{"compound": "Cu2O (111) (Pn-3m) on an AlSb (100) (F-43m) substrate", "method": "ML-r2SCAN+rVV10", "interface dipole [eV]": -0.28}